These calculated values have been blurred a little, so none is exact

formula; symmetry; system; method; result
monoclinic HfO2; P21/c; Sn on Hf's site next to W on Hf's site; approximate HSE06; pairing energy for EF = Ev + Eg/2 (positive = bound) 0.26 eV
alpha-alumina; R3̄c; calcium–titanium defect pair (Ca_Al–Ti_Al); approximate HSE06; pairing energy for neutral defects (positive = bound) 3.93 eV
Si (silicon); -; germanium–sodium defect pair (Ge_Si–Naᵢ); approximate HSE06; pairing energy for neutral defects (positive = bound) -0.27 eV